formula	symmetry	case	functional	remark	result
Rb3BO3	Cmcm	tantalum substitutional on rubidium (TaRb)	ML-HSE06	further charges may be stable	E(+1/0) - E_VBM 3.7 eV
La2FeAlO6	P21/c	(111) facet	an ML model of the study of adsorption in HSE06+D4 (starting from r²SCAN's structures)	-	energy of adsorption of OH from the D4-corrected HSE06 hybrid functional 0.5 eV
CsRbSe	Pnma	-	ML-r²SCAN+rVV10	-	elastic shear modulus 7 GPa
monolayer MoSi2N4/Co(0001) interface	-	-	ML-r²SCAN+rVV10	-	energy per unit area to separate the interface into unrelaxed slabs 0.5 J m-2
Ti2V3O8	C2/m	-	ML-r²SCAN+U	without LO-TO splitting	highest optical phonon frequency at Γ 698 1/cm
Ti6CoN2	P42/mnm	neutral nitrogen-site vacancy (VN), N-rich conditions	ML-r2SCAN	-	E_form 4.8 eV
amorphous C80H20 at 2.661 g/cm³	-	-	ML-r²SCAN+rVV10	a learned potential made the glass	formation energy 0.4 eV per atom
Sr3Ca4	I4/mmm	(100) facet	ML-r2SCAN	-	electron work function 2.7 eV
BaCa2EuGe6	Imm2	-	ML-r²SCAN+rVV10	-	bulk modulus B0 49 GPa
monolayer TiS3/VN(100) interface	-	-	ML-r²SCAN+rVV10	-	energy per unit area to separate the interface into unrelaxed slabs 0.8 J m-2
cubic Ir(100)/tetragonal Pr2O2Te(101) stack	-	-	ML-r²SCAN+rVV10	this method failed a lab check	work of separation W_sep 1.6 J m-2
Sn0.52Zn0.36Ga0.12Ox glass	-	-	ML-r²SCAN+rVV10	a learned potential made the glass	gravimetric density 6.2 g/cm^3